{"compound": "Na2MnSi4O10", "space_group": "P-1", "method": "ML-r2SCAN+U", "remark": "without LO-TO splitting", "top optical phonon [cm⁻¹]": 1165}
{"compound": "orthorhombic YZr₃Sc₂Si₃N₃", "space_group": "#35", "method": "ML-DFT (r2SCAN)", "shear modulus [GPa]": 94}
{"compound": "a-Zr₀.₄₉Hf₀.₃₇Y₀.₁₄O₁.₉₃", "method": "ML-r2SCAN+rVV10", "remark": "a learned potential made the glass", "Young's modulus [GPa]": 139}
{"compound": "triclinic AsI₂F", "space_group": "#2", "method": "ML-hybrid DFT (HSE06)", "estimated band gap [eV]": 2.9}